Predictions of a model fitted to DFT for real and hypothetical materials:

| Compound | Symmetry | Theory | Shear modulus [GPa] |
|---|---|---|---|
| Sn2Ge5Si | C2/m | ML-r²SCAN | 44.6 |